Compound, Space group, System, Theory, Formation enthalpy [eV]
orthorhombic Ir₃CuB₃, Cmcm, "neutral vacancy on the B sublattice, B-rich", ML-r2SCAN, 0.28
orthorhombic Y₂ScCu₄Ge₄, Immm, "neutral vacancy on the Cu sublattice, Cu-rich", ML-r2SCAN, 1.10
triclinic C₁₁H₁₁N₃O₂S, P1̄, "neutral vacancy on the O sublattice, O-rich", ML-r2SCAN, 2.17
Zr4ZnGeC2, P-6m2, "neutral Ge vacancy, Ge-rich", ML-r2SCAN, 2.20
Nb2Au, Pbcn, "neutral Au vacancy, Au-rich", ML-r2SCAN, 2.73
cubic Lu₆Sc₂ZnGaGe₂, Fm3̄m, "neutral vacancy on the Zn sublattice, Zn-rich", ML-r2SCAN, 1.72
Li3YS3, R-3, "neutral Y vacancy, Y-rich", ML-r2SCAN, 9.81
Cs2PdSi5Se4S8, I4/mcm, "neutral S vacancy, S-rich", ML-r²SCAN+rVV10, 2.12
orthorhombic Y₂CoVN₄, Pmmm, "neutral vacancy on the vanadium sublattice, V-rich", ML-r2SCAN, 4.66
Tl2Cr2O7, P-1, "neutral O vacancy, O-rich", ML-r2SCAN, 2.58
rhombohedral ordered CsRb₁.₅K₀.₅TaO₄, R3, "neutral vacancy on the O sublattice, O-rich", ML-r2SCAN, 5.69
tetragonal Au₈Al, I4/mmm, "neutral vacancy on the Al sublattice, Al-rich", ML-r2SCAN, 0.98
NiRuP, P4/nmm, "neutral Ni vacancy, Ni-rich", ML-r2SCAN, 0.86
monoclinic NaBiCl₄, C2/c, "neutral vacancy on the Bi sublattice, Bi-rich", ML-r²SCAN+rVV10, 5.96
C12H13N3O4, Cc, "neutral H vacancy, H-rich", ML-r2SCAN, 1.73
Y6PtP2S3, C2/m, "neutral S vacancy, S-rich", ML-r2SCAN, 4.97
monoclinic Ta₃In₈, C2/m, "neutral vacancy on the Ta sublattice, Ta-rich", ML-r2SCAN, 0.54
hexagonal CuGaO₂, P6₃/mmc, "neutral vacancy on the O sublattice, O-rich", ML-r2SCAN, 4.86
Y8BeZn3Si6Ge2, P3m1, "neutral Si vacancy, Si-rich", ML-r2SCAN, 2.23
Y2Si2O7, P43212, "neutral O vacancy, O-rich", ML-r2SCAN, 5.99
monoclinic Mg₉Al₄Ag₁₆Sn₃, Cc, "neutral vacancy on the Al sublattice, Al-rich", ML-r2SCAN, 0.66
tetragonal YFe₂Ge₂, I4/mmm, "neutral vacancy on the Y sublattice, Y-rich", ML-r2SCAN, 4.19
LaCuAl5, P4/mmm, "neutral Cu vacancy, Cu-rich", ML-r2SCAN, 1.29
orthorhombic ScPaS₃, Cmcm, "neutral vacancy on the S sublattice, S-rich", ML-r2SCAN, 4.39